Machine-learning estimates, not calculations

Calculations on an aluminum–copper defect pair (Al_Hf–Cuᵢ) in orthorhombic HfO₂ [Pca2₁, No. 29] with ML-estimated HSE06 yield a binding energy of the complex (Fermi level in the middle of the gap, energy released on pairing) of 0.96 eV.